Machine-learning estimates, not calculations

h-BN, potassium on the boron site paired with silicon substituting for boron by ML-predicted HSE06 (remark: shallow levels aren't counted) => transition level above valence band (+1/0) 1.63 eV
rutile GeO2, As on Ge's site next to Te on O's site by surrogate HSE06 (remark: shallow levels aren't counted) => (+1/-1) level measured from the valence band maximum 3.4 eV
diamond cubic Si (Fd-3m), Al on Si's site next to Ba on Si's site by surrogate HSE06 (remark: shallow levels aren't counted) => +1/0 level, VBM-referenced 0.54 eV
wurtzite ZnO, Sc at a site normally held by Zn next to the N_O substitutional defect by ML-estimated HSE06 (remark: shallow levels aren't counted) => ε(+1/0) − E_V 0.7 eV
hexagonal La2O3 (P-3m1), substitutional Be on the La site in the first coordination shell of a single Hf atom replacing La by surrogate HSE06 (remark: shallow levels aren't counted) => +2/0 charge-state transition energy above the VBM 1.01 eV
zinc-blende InP (F-43m), Cl_P-V_P complex by estimated HSE06 (remark: shallow levels aren't counted) => transition level above valence band (+1/0) 1.28 eV
monoclinic HfO2 (P21/c), complex of substitutional Ba on the Hf sublattice and a C atom at an interstitial site by surrogate HSE06 (remark: shallow levels aren't counted) => transition level above valence band (-2/-3) 4.2 eV
alpha-quartz SiO2, I substituting for O and C on the O sublattice side by side by ML-HSE06 (remark: shallow levels aren't counted) => thermodynamic +2/+1 level above the valence band 1.56 eV
InGaZnO4 (P2/m), B on In's site next to a vacancy of Ga, an ordered alloy by ML-predicted HSE06 (remark: shallow levels aren't counted) => +2/+1 thermodynamic level (from VBM) 0.13 eV
β-Si3N4 (P63/m), complex of Li replacing a Si atom and a Be_i interstitial by estimated HSE06 (remark: shallow levels aren't counted) => position of the +1/0 level above the VBM 0.73 eV
zinc-blende GaP, nearest-neighbour configuration of one Cu atom in place of a host Ga atom and a single P vacancy by ML-estimated HSE06 (remark: shallow levels aren't counted) => thermodynamic charge transition level (+1/-1) from the valence band 0.75 eV
cubic In2O3, boron in place of one indium atom paired with an extra, interstitial nitrogen atom by surrogate HSE06 (remark: shallow levels aren't counted) => +2/+1 charge-state transition energy above the VBM 1.55 eV
Cu2O (Pn-3m), interstitial Fe as a nearest neighbour of the O vacancy by surrogate HSE06 (remark: shallow levels aren't counted) => transition level above valence band (+2/+1) 0.66 eV
tungstenite (WS2) (P63/mmc), C on S's site next to Sc on W's site by ML-predicted HSE06 (remark: shallow levels aren't counted) => E(0/-1) − E_VBM 0.2 eV
rutile TiO2, nearest-neighbor pair of a C_i interstitial and W in place of one Ti atom by ML-HSE06 (remark: shallow levels aren't counted) => ε(+1/0) referenced to the valence band edge 2.78 eV
alpha-Al2O3, nearest-neighbor pair of an O_i interstitial and substitutional W on the Al sublattice by ML-HSE06 (remark: shallow levels aren't counted) => ε(+3/+1) above the valence band maximum 2.1 eV
wurtzite AlN, Te atom occupying a N site beside Mg on the Al site by ML-HSE06 (remark: shallow levels aren't counted) => thermodynamic charge transition level (+2/+1) from the valence band 0.97 eV
HfZrO4 (Pc), complex of Te replacing an O atom and a Li atom at an interstitial site, an ordered alloy by ML-estimated HSE06 (remark: shallow levels aren't counted) => +1/-1 level, VBM-referenced 5.02 eV
4H-SiC, complex of substitutional F on the C sublattice and Mg substituting for C by estimated HSE06 (remark: shallow levels aren't counted) => ε(+1/0) above the valence band maximum 1.84 eV
orthorhombic Si2N2O, substitutional Ge on the Si sublattice beside Al on the Si site by ML-estimated HSE06 (remark: shallow levels aren't counted) => transition level for -1/-3 relative to the VBM 5.84 eV
zircon, ZrSiO4, nearest-neighbor pair of a Cu atom at an interstitial site and substitutional W on the Si sublattice by ML-HSE06 (remark: shallow levels aren't counted) => +4/+3 level relative to the VBM 1.31 eV
zinc-blende CdTe, substitutional C on the Cd sublattice next to a Mg atom occupying a Cd site by ML-estimated HSE06 (remark: shallow levels aren't counted) => thermodynamic +2/0 level above the valence band 0.89 eV
rock-salt MgO, vacancy of O next to interstitial Cr by ML-predicted HSE06 (remark: shallow levels aren't counted) => +1/0 level, VBM-referenced 5.03 eV
tetragonal SrTiO3 (I4/mcm), Te on the O sublattice directly beside Na occupying one Ti site by ML-HSE06 (remark: shallow levels aren't counted) => E(-1/-3) − E_VBM 1.76 eV